Estimates, from a fitted model

# ML-estimated volume per atom [Å³]
Cd$_{12}$Ge$_{17}$Rh$_{8}$O$_{58}$: 11.9
AlAs$_{0.5}$P$_{0.5}$O$_{4}$: 13.3
TlBa2I2O7: 19.4
Hg6Rb2NF5: 22
RbH$_{2}$O: 15.1
Ag$_{2}$C$_{4}$P$_{2}$O$_{7}$BrH$_{10}$: 11.2
Ba12Al5P13: 30
F$_{3}$O$_{4}$Rb$_{3}$V: 17.4
Zn$_{2}$YMo$_{3}$Se$_{12}$: 25
cesium tetrachloromanganate(II): 32
Cu3AuO2: 13.9
CaMn$_{4}$N: 14.1
K2(H4TeO6)(H6TeO6)·2H2O: 10.1
H2LiO9V3: 11.4
Bi$_{0.97}$Sr$_{0.03}$FeO$_{3}$: 12.8
H$_{6}$SnP$_{3}$C$_{3}$NO: 13.9